Estimated by a model fitted to DFT

orthorhombic PtGe2(010) on β′-TaRu(101) was studied in ML-predicted r2SCAN+rVV10, where its work of separation equals 3.23 J/m2.
I4/mmm TiGa3(101) on Immm Sr2PdO3(001) was studied in ML-predicted r2SCAN+rVV10 (remark: this method failed a lab check: work of separation), where its work of separation equals 0.95 J/m2.